Calculated results with some random noise added

CdTe, +1 state of P on interstitial sites, zinc-blende
functional: approximate r2SCAN
remark: At the highest saddle the closed shell isn't the lowest electronic state
migration barrier (in all three dimensions): 0.47 eV

polar orthorhombic HfO2 [Pca21], nearest-neighbour pair of substitutional Sr on the Hf site and one Sr atom in place of a host Hf atom
functional: approximate HSE06
binding energy evaluated at mid-gap: -0.94 eV